Estimated by a model fitted to DFT

According to ML-estimated HSE06, sodium on the hafnium site next to selenium on the oxygen site in polar orthorhombic HfO2 has a fixed-charge binding energy for Na_Hf(-3) + Se_O(+2) → Na_Hf–Se_O(-1) of 2.38 eV.
According to surrogate HSE06, the P_Ga-Te_Sb pair in zinc-blende GaSb has a binding energy for all-neutral constituents of 0.55 eV.
At the ML-estimated HSE06 level, Lu on La's site next to interstitial O in hexagonal La2O3 shows a binding energy associated with Lu_La(0) + O_i(-2) → Lu_La–O_i(-2) of 0.43 eV.
According to ML-HSE06, a single N atom replacing O directly beside Ga at a site normally held by O in cuprite Cu2O has an energy released by the reaction Ga_O(+1) + N_O(+1) → Ga_O–N_O(+2) of 1.87 eV.
At the ML-estimated HSE06 level, the As_Mg-Ti_Mg pair in rock-salt MgO shows a reaction energy gain for As_Mg(-1) + Ti_Mg(0) → As_Mg–Ti_Mg(-1) of 0.8 eV.
At the ML-HSE06 level, the F_Te substitutional defect in the first coordination shell of Al at a site normally held by Zn in ZnTe (space group F-43m) shows a binding energy for Al_Zn(+1) + F_Te(-1) → Al_Zn–F_Te(0) of 0.82 eV.
According to surrogate HSE06, one B atom in place of a host C atom next to an extra F atom between lattice sites in 4H-SiC has a binding energy (positive if they attract) (B_C(0) + F_i(+1) → B_C–F_i(+1)) of 2.17 eV.
According to estimated HSE06, germanium on the yttrium site next to an extra, interstitial nickel atom in C-type Y2O3 has a binding energy (positive if they attract) (Ge_Y(-2) + Ni_i(0) → Ge_Y–Ni_i(-2)) of 1.21 eV.
At the ML-estimated HSE06 level, a nearest-neighbor pair of Mn on the W site and a Ba_W substitution in 2H-WS2 (space group P63/mmc) shows a binding energy associated with Ba_W(-2) + Mn_W(0) → Ba_W–Mn_W(-2) of 0.22 eV.
At the ML-estimated HSE06 level, the As_N-Co_i pair in w-AlN shows an equilibrium binding energy at mid-gap of 0.3 eV.
According to ML-estimated HSE06, Be at an Al site next to the Al vacancy in alpha-Al2O3 (space group R-3c) has an energy released by the reaction Be_Al(-1) + v_Al(-3) → Be_Al–v_Al(-4) of -1.15 eV.
At the ML-HSE06 level, the nearest-neighbour pair of the Si-on-B substitution and substitutional Ge on the B site in bulk hexagonal BN shows a binding energy at E_F = the valence band's top of -0.81 eV.
At the surrogate HSE06 level, the Ba-on-Ga substitution as a nearest neighbour of the Nb_Ga substitutional defect in β-Ga2O3 (space group C2/m) shows a pair binding energy at total charge -1 of 0.16 eV.
At the ML-HSE06 level, the 1NN complex of Zn occupying one Zr site with substitutional B on the Hf site in HfZrO4 (space group Pc) (an ordered alloy) shows a pair binding energy (B_Hf(0) + Zn_Zr(-1) → B_Hf–Zn_Zr(-1)) of 1.13 eV.
At the ML-estimated HSE06 level, the Zr_In substitutional defect in the first coordination shell of Ta at a site normally held by In in bixbyite In2O3 shows a binding energy, neutral complex from neutral partners of -0.57 eV.
At the estimated HSE06 level, B in place of one Ge atom next to a Co_i interstitial in SiGe, ordered as zinc blende (the real alloy is random) shows an equilibrium binding energy at the conduction band's bottom of 0.41 eV.